Output of a DFT surrogate (not calculations).

ML-r2SCAN run on Hf24.8Al11.1O59.6N4.5 glass (remark: a learned potential made the glass) finished: εs = 16.8
ML-r2SCAN with HSE06's shift run on Ta25.5Ca3.6Hf1.2O69.7 glass (remark: a learned potential made the glass; this method failed a lab check) finished: estimated Tauc-plot optical bandgap = 4.70 eV
ML-r2SCAN and r2SCAN+rVV10 run on Pd3Mn2S4Cl2 in P-3m1 finished: static dielectric constant = 12.8
ML-r2SCAN+rVV10 with HSE06 band edges run on hexagonal lanthanum fluoride selenide (0001)/cubic germanium(110) heterostructure, lattice match 3 finished: ΔEv (LaSeF relative to Ge) = -1.74 eV